According to ML-r²SCAN, Nb2SiO7 in P2, #3 has an electron effective mass of 1.47 m_e.

At the ML-r²SCAN+rVV10 level, RbBiBr4 in C2/c shows an electron effective mass of 1.94 m_e.

According to ML-r²SCAN, SrLaAlGeO6 in R3 has an electron effective mass of 0.46 m_e.

According to ML-r²SCAN+rVV10, CdVRb2Te3S in P3, #143 has an electron effective mass of 4.9 m_e.

According to ML-r²SCAN+rVV10, CuAg2PO4 in P1, #1 has an electron effective mass of 0.81 m_e.

According to ML-r²SCAN, AgNi4As3O12 in C2/c, #15 has an electron effective mass of 0.40 m_e.

According to ML-r²SCAN, MgAg2SiSe2S2 in P1, #1 has an electron effective mass of 0.233 m_e.

According to ML-r²SCAN+rVV10, CuLaSrSe2S in Cmcm, #63 has an electron effective mass of 0.66 m_e.

According to ML-r²SCAN, LaZrAsO6 in P-31c has an electron effective mass of 1.03 m_e.

According to ML-r²SCAN, KCsSeO3 in P-3m1 has an electron effective mass of 1.69 m_e.

According to ML-r²SCAN, RuLi4H6 in R-3c, #167 has an electron effective mass of 0.87 m_e.

According to ML-r²SCAN, TiCuLiSe3 in P21/m, #11 has an electron effective mass of 1.16 m_e.

At the ML-r²SCAN+rVV10 level, Fr4KNbCl10 in C2/c shows an electron effective mass of 5.1 m_e.

According to ML-r²SCAN, AgYS2 in Pnma, #62 has an electron effective mass of 0.87 m_e.

At the ML-r²SCAN+rVV10 level, bismuth chromite in P21/m, #11 shows an electron effective mass of 0.79 m_e.

According to ML-HSE06 with spin-orbit coupling where it matters, over all directions, Zn8B12O25 in Cm, #8 (carriers: electrons) has an electron effective mass of 0.74 m_e.